formula  symmetry  theory  reflectance (450 nm) [%]
magnesium yttrium aluminum silicide Mg3YAl3Si2  #189  ML-r²SCAN  63.9
silver titanium sulfide AgTi4S8  #166  ML-r²SCAN  25.7
YAuP  P3m1  ML-r²SCAN  39.6
GeSe4Sn3  #13  ML-r2SCAN+rVV10  66.1
ZnSnCu4  C2/m  ML-r²SCAN  62.5
strontium tantalum iridium arsenide Sr2TaIr4As3  #166  ML-r²SCAN  43.2
intermetallic WAl3  #12  ML-r²SCAN  51.7
Ba2Cu9Ga7La2Te2  #44  ML-r²SCAN  50.2
vanadium indium carbide V2InC  #160  ML-r²SCAN  49.7
barium zinc silicide BaZn3Si2  #12  ML-r²SCAN  56.4
intermetallic Pt5InGa2  #123  ML-r²SCAN  54.7
AgIn8Ir4La2Zn2  #63  ML-r²SCAN  48.7
Y2Pt  Pnma  ML-r²SCAN  40.1
vanadium manganese boride VMnB3  #63  ML-r²SCAN  50.1
SrYbCdSb2  Cmc21  ML-r2SCAN+rVV10  43.6
intermetallic DyNiTi4  #63  ML-r²SCAN  53.9
magnesium niobium cadmium nitride Mg2NbCdN  #123  ML-r²SCAN  47.1
intermetallic MgScPdPt  #216  ML-r²SCAN  34.7
NdYBiPt9  P4/mmm  ML-r²SCAN  58.9
intermetallic La3Pt2Au3  #63  ML-r²SCAN  43.2
titanium vanadium platinum nitride Ti2VPtN  #123  ML-r²SCAN  52.4
BiS2Sc4Te  #10  ML-r²SCAN  35.2
intermetallic Sr2Be4InAu5  #127  ML-r²SCAN  63.8
SnIr2Al  P4/mmm  ML-r²SCAN  45.4
As5In4Mg12NSb4  #25  ML-r²SCAN  46.6
intermetallic La3Ru2Ga3  #63  ML-r²SCAN  53.3
MnPd2Au  P4/mmm  ML-r²SCAN  60.1
zinc iridium germanide Zn3Ir4Ge4  #217  ML-r²SCAN  42.5
calcium silver nickel nitride Ca2AgNiN2  #47  ML-r²SCAN  29.1
Ag2AsSiTi4  #187  ML-r²SCAN  46.6
La8C3OS4  I-4  ML-r²SCAN  23.7
YTi3P2RhS  Amm2  ML-r2SCAN+rVV10  45.0